Estimates from a network trained on simulations for possibly hypothetical materials (not first-principles results).

formula; symmetry; method; excess of the smallest direct bandgap over the fundamental bandgap at the DD-r2SCANH level [eV]
K2PdH2F8; P2_1/c, No. 14; ML-DD-r2SCANH with spin-orbit coupling; 0.000
Cu2MgSiS4; I-42m, No. 121; ML-DD-r2SCANH with spin-orbit coupling; 0.000